Calculated results with some random noise added

Within approximate HSE06, a nearest-neighbor pair of Si substituting for Hf and N substituting for O in monoclinic HfO2 is found to have a binding energy (positive if they attract) (between neutral defects) of 0.57 eV.
Within approximate HSE06, a vacancy of O next to a vacancy of Si in α-quartz SiO2 is found to have a binding energy (positive if they attract) (v_O(0) + v_Si(0) → v_O–v_Si(0)) of 5.08 eV.